Surrogate-model predictions for possibly hypothetical materials.

1. YPtFe intermetallic (Pnma): ML-r2SCAN (remark: without LO-TO splitting) highest zone-center phonon 232 cm⁻¹